Estimated by a model fitted to DFT

Co<sub>2</sub>MnGa (110) (Fm-3m) on a TiSi<sub>2</sub> (001) (Fddd) substrate; ML-r2SCAN+rVV10; W<sub>sep</sub>: 4.06 J m-2
Pm-3m PrCd(110) on Fm-3m Pd(100); ML-r2SCAN+rVV10; W<sub>sep</sub>: 3.99 J m-2
CuAlO<sub>2</sub> (01-12) (R-3m) on a KMgH<sub>3</sub> (110) (Pm-3m) substrate; ML-r2SCAN+rVV10; W<sub>sep</sub>: 0.78 J m-2
ScSe (100) (Fm-3m) on a TiH<sub>2</sub> (101) (I4/mmm) substrate; ML-r2SCAN+rVV10; W<sub>sep</sub>: 0.87 J m-2
Bi<sub>2</sub>SiO<sub>5</sub> (100) (Cmc2<sub>1</sub>) on an AlAs (110) (F-43m) substrate; ML-r2SCAN+rVV10; W<sub>sep</sub>: 2.05 J m-2
C2/m Zn2V2O7(110) on I4/mcm SrS2(112); ML-r2SCAN+rVV10; W<sub>sep</sub>: 0.86 J m-2
CoSn (20-21) (P6/mmm) on a CuGaS<sub>2</sub> (103) (I-42d) substrate; ML-r2SCAN+rVV10 (remark: this method failed a lab check: work of separation); W<sub>sep</sub>: 1.59 J m-2
Rh (110) (Fm-3m) on a GdNbO<sub>4</sub> (010) (C2/c) substrate; ML-r2SCAN+rVV10 (remark: this method failed a lab check: work of separation); W<sub>sep</sub>: 1.16 J m-2
Pt<sub>3</sub>Si (110) (C2/m) on a NiSi<sub>2</sub> (110) (Fm-3m) substrate; ML-r2SCAN+rVV10; W<sub>sep</sub>: 3.12 J m-2
Be (10-10) (P6<sub>3</sub>/mmc) on a Mo<sub>3</sub>Ge (100) (Pm-3n) substrate; ML-r2SCAN+rVV10; W<sub>sep</sub>: 3.9 J m-2
Au (110) (Fm-3m) on a WB (112) (I4<sub>1</sub>/amd) substrate; ML-r2SCAN+rVV10; W<sub>sep</sub>: 2.68 J m-2
VIr<sub>3</sub> (100) (Pm-3m) on a Ti<sub>3</sub>AlN (100) (Pm-3m) substrate; ML-r2SCAN+rVV10; W<sub>sep</sub>: 5.08 J m-2
P63/mmc Lu(0001) on Pm-3m NdB6(111); ML-r2SCAN+rVV10; W<sub>sep</sub>: 2.86 J m-2
Im-3m Mo(110) on Pm-3m RuAl(110); ML-r2SCAN+rVV10; W<sub>sep</sub>: 5.01 J m-2
SiC (110) (F-43m) on a ZnSiO<sub>3</sub> (110) (C2/c) substrate; ML-r2SCAN+rVV10; W<sub>sep</sub>: 2.26 J m-2
NiSb (0001) (P6<sub>3</sub>/mmc) on a NiB (111) (Cmcm) substrate; ML-r2SCAN+rVV10; W<sub>sep</sub>: 3.31 J m-2
Ra (100) (Im-3m) on a MgAl<sub>2</sub>O<sub>4</sub> (100) (Fd-3m) substrate; ML-r2SCAN+rVV10 (remark: this method failed a lab check: work of separation); W<sub>sep</sub>: 1.49 J m-2
Bi<sub>2</sub>Ru<sub>2</sub>O<sub>7</sub> (110) (Fd-3m) on a ScNbO<sub>4</sub> (110) (P2/c) substrate; ML-r2SCAN+rVV10 (remark: this method failed a lab check: work of separation); W<sub>sep</sub>: 2.29 J m-2
MgGeN<sub>2</sub> (100) (Pna2<sub>1</sub>) on a Na<sub>2</sub>HgO<sub>2</sub> (001) (I4/mmm) substrate; ML-r2SCAN+rVV10; W<sub>sep</sub>: 0.9 J m-2
SrHg (100) (Pm-3m) on a NaCl (100) (Fm-3m) substrate; ML-r2SCAN+rVV10 (remark: this method failed a lab check: work of separation); W<sub>sep</sub>: 0.5 J m-2
TiTe<sub>2</sub> (0001) (P-3m1) on a CrI<sub>3</sub> (0001) (R-3) substrate; ML-r2SCAN+rVV10 (remark: this method failed a lab check: work of separation); W<sub>sep</sub>: 0.22 J m-2
Al(111) on Si2N2O(110) (sinoite structure); ML-r2SCAN+rVV10 (remark: this method failed its lab check); W<sub>sep</sub>: 1.68 J m-2
AlF<sub>3</sub> (11-20) (R-3c) on a LaOBr (001) (P4/nmm) substrate; ML-r2SCAN+rVV10; W<sub>sep</sub>: 0.48 J m-2
Fm-3m Co2MnSi(111) on I41md NbP(001); ML-r2SCAN+rVV10; W<sub>sep</sub>: 4.76 J m-2